Surrogate-model predictions

B-terminated ZrB2(0001) with a Ca(111) overlayer by surrogate r²SCAN+rVV10 (remark: this method has passed no lab check, and failed one on pairs that react) → reversible work per unit area to separate the interface into two free surfaces 3.89 J/m²
Pm-3m PrHg(111) on Pm-3m TmAu(100) by surrogate r²SCAN+rVV10 → work per unit area to separate the interface into two free surfaces 2.23 J/m²
MoB2(10-14) on a Li2Te(111) substrate by surrogate r²SCAN+rVV10 (remark: this method failed a lab check: work of separation) → work per unit area to separate the interface into two free surfaces 0.91 J/m²
Hf5Si3(0001) on a SrUO4(01-12) substrate by surrogate r²SCAN+rVV10 (remark: this method failed a lab check: work of separation) → work per unit area to separate the interface into two free surfaces 2.92 J/m²
VNi3(001) on a CdP2(010) substrate by surrogate r²SCAN+rVV10 (remark: this method failed a lab check: work of separation) → work per unit area to separate the interface into two free surfaces 2.73 J/m²
Pnma Pt2Ge3(100) on P21/c SrBiO3(011) by surrogate r²SCAN+rVV10 (remark: this method failed a lab check: work of separation) → work per unit area to separate the interface into two free surfaces 1.58 J/m²
CaP(10-10) on a BaSe3(101) substrate by surrogate r²SCAN+rVV10 → work per unit area to separate the interface into two free surfaces 1.19 J/m²
ReO3(110) with a Cd(0001) overlayer by surrogate r²SCAN+rVV10 (remark: this method has passed no lab check, and failed one on pairs that react) → reversible work per unit area to separate the interface into two free surfaces 0.58 J/m²
HfRu(111) on a BeTe(110) substrate by surrogate r²SCAN+rVV10 (remark: this method failed a lab check: work of separation) → work per unit area to separate the interface into two free surfaces 2.11 J/m²
Fd-3m ZnGa2O4(100) on P63/mmc AgCoO2(10-10) by surrogate r²SCAN+rVV10 → work per unit area to separate the interface into two free surfaces 1.1 J/m²
cubic CdSe(110) on a ZnCr2O4(100) substrate by surrogate r²SCAN+rVV10 → work per unit area to separate the interface into two free surfaces 1.06 J/m²
R-3c GaF3(01-12) on Pnma GdAlO3(001) by surrogate r²SCAN+rVV10 → work per unit area to separate the interface into two free surfaces 2.24 J/m²
TaRu(110) on a MgMoO4(110) substrate by surrogate r²SCAN+rVV10 (remark: this method failed a lab check: work of separation) → work per unit area to separate the interface into two free surfaces 1.81 J/m²
MoGe2(100) on a Tc(10-10) substrate by surrogate r²SCAN+rVV10 → work per unit area to separate the interface into two free surfaces 3.86 J/m²
YB6(111) on a MoSi2(110) substrate by surrogate r²SCAN+rVV10 → work per unit area to separate the interface into two free surfaces 2.44 J/m²
Ta2Si(211) on an IrSb3(110) substrate by surrogate r²SCAN+rVV10 (remark: this method failed a lab check: work of separation) → work per unit area to separate the interface into two free surfaces 2.82 J/m²